Estimates from a network trained on simulations for known or invented materials.

| Compound | Space group | Case | Functional | Remark | Result |
|---|---|---|---|---|---|
| In2GaAg4Ir2Ru3 | R-3m | - | ML-r²SCAN | - | plasma energy 4.24 eV |
| Mg2Ge2SbAs3 | No. 5 | Vac_Sb center, in the growth that favours it most | ML-r2SCAN with HSE06 band edges | further charges may be stable | defect formation enthalpy with the Fermi energy at midgap 2.02 eV |
| Ba4As2Se | No. 55 | - | ML-r²SCAN | - | high-frequency dielectric constant ε∞ 6.90 |
| amorphous Y58Zr32N10 oxide | - | - | ML-r2SCAN+rVV10 | a learned potential made the glass | Young modulus 122 GPa |
| Fe7Co | No. 229 | Co–Fe antisite pair, charge: 0 | ML-r²SCAN | - | formation energy of a close antisite pair -0.10 eV |
| K(110) on VSi-ended V3Si(001) (A15 structure) | - | - | ML-r2SCAN+rVV10 | this method failed a lab check | W_sep 1.09 J/m2 |
| MnAu4Zn7 | P-1 | - | ML-r²SCAN | - | E_f -0.17 eV atom⁻¹ |
| Na2LiZnH6 | No. 164 | - | ML-HSE06 | - | predicted bandgap 1.92 eV |
| Ge14H10Li2O6 (010) surface | No. 14 | from the bulk band edges | ML-HSE06 | - | ionization energy 4.87 eV |
| PrIr2Au2 (102) surface | No. 139 | - | ML-r²SCAN | - | work function Φ 4.16 eV |
| P42/mnm SnO2(100) with an I-42d CuGaSe2(101) overlayer, coincidence cell 2 | - | - | ML-r2SCAN+rVV10 | this method failed a lab check | W_sep 0.67 J/m2 |
| cobalt(II) tantalate | No. 60 | - | ML-r2SCAN+U | without LO-TO splitting | highest-frequency Γ mode without LO–TO splitting 894 cm⁻¹ |
| Se5Ni | P-62m | - | ML-r²SCAN | - | K0 33.9 GPa |
| Ta4Ni2GeS6 | No. 2 | - | ML-r²SCAN | - | plasma energy 1.41 eV |
| Mg2MoO5 (100) surface | No. 63 | from the bulk band edges | ML-r²SCAN | - | ionization energy 6.89 eV |
| Cs3PS4 | No. 62 | - | ML-HSE06 | - | predicted bandgap 3.99 eV |
| GaSn | No. 14 | - | ML-r²SCAN | - | elastic shear modulus 26.1 GPa |
| monolayer WSSe (Se side down) on Tl(0001) | - | - | ML-r2SCAN+rVV10 with HSE06 band edges | this method failed a lab check | electron Schottky barrier 0.53 eV |
| aluminium arsenide | No. 55 | neutral Vac_As center, As-rich | ML-r2SCAN+rVV10 | - | E_f 4.35 eV |
| Cd(0001) on top of SiO2(001) (α-cristobalite structure) | - | - | ML-r2SCAN+rVV10 with HSE06 band edges | - | electron Schottky barrier 3.26 eV |
| LaYIrPd | No. 216 | - | ML-r2SCAN+rVV10 | - | predicted bandgap 0.00 eV |
| LaFeC4 | No. 15 | vacancy-mediated lanthanum self-diffusion, ion charge: 3, path: the easiest | ML-r2SCAN+U on a learned potential's paths | - | migration barrier 1.75 eV |
| hafnium(IV) selenide | No. 160 | Vac_Se center | ML-r2SCAN+rVV10 with HSE06 band edges | further charges may be stable | acceptor ionization energy (0/−) 1.34 eV |
| non-crystalline B2O3-Al2O3-SiO2 (molar ratio 59.6:15.8:24.6) | - | - | ML-r2SCAN with HSE06's shift | a learned potential made the glass; this method failed a lab check | predicted Tauc bandgap Eg 7.50 eV |
| monolayer HfSe2 on VTe2 | - | - | ML-r2SCAN+rVV10 with HSE06 band edges | this method failed a lab check | electron Schottky barrier 0.27 eV |
| CoV3As2(PO4)6 | No. 1 | - | ML-HSE06 | - | predicted bandgap 1.73 eV |
| non-crystalline Se55Ge25Sb16Te4 | - | - | ML-HSE06 | a learned potential made the glass | predicted E_gap (excl. tail states) 1.98 eV |
| non-crystalline ZnO-Ga2O3-HfO2 (molar ratio 71.9:12.4:15.7) | - | - | ML-r2SCAN+rVV10 | a learned potential made the glass | volumetric mass density 6.19 g cm⁻³ |
| ScHf2TaCo4Sb4 | No. 111 | - | ML-r²SCAN | - | elastic shear modulus 86 GPa |
| HfH2/AlN(10-10) interface | - | - | ML-r²SCAN | - | energy per unit interface area 2.11 J/m2 |
| SiO2/HfO2 (amorphous, oxide dipole layer with La/W = 50/50) | - | - | ML-r²SCAN | a learned potential made the glass; this method failed a lab check; the HfO2 is largely crystalline | ΔVT -0.418 V |
| Si/InxGa1−xSb (x = 0.1875) heterostructure on a (110) GaSb substrate | - | - | ML-HSE06 + SOC | this method failed a lab check | electron barrier from Si into In0.1875Ga0.8125Sb 0.97 eV |